Estimates for ideal, clean interfaces

Calculations on tetragonal Mo5Ge3(110)/orthorhombic Pt3Ge2(100) with ML-r2SCAN+rVV10 yield a work of separation W_sep of 3.8 J/m2. Calculations on cubic SrTiO3(110)/ilmenite-type CaSnO3(10-14) with ML-r2SCAN+rVV10 yield a work of separation W_sep of 1.9 J/m2. With ML-r2SCAN+rVV10, we obtain for B2 NdCd(110)/cubic HfC(100) a work of separation W_sep of 2 J/m2. With ML-r2SCAN+rVV10, we obtain for cubic ZrRu(110)/cubic Laves phase YRh2(111) a work of separation W_sep of 3.5 J/m2. With ML-r2SCAN+rVV10, we obtain for α-W(110)/rhombohedral RbNdO2(10-14) (remark: this method failed a lab check: work of separation) a work of separation W_sep of 1.1 J/m2. Calculations on body-centered cubic Li(100)/rhombohedral NaHoS2(0001) with ML-r2SCAN+rVV10 (remark: this method failed a lab check: work of separation) yield a work of separation W_sep of 1.1 J/m2. Calculations on orthorhombic perovskite SrRuO3(010)/cubic VN(100) with ML-r2SCAN+rVV10 yield a work of separation W_sep of 4.2 J/m2. Calculations on CsCl-type ErMg(110)/L12 NbRh3(111) with ML-r2SCAN+rVV10 yield a work of separation W_sep of 3.7 J/m2.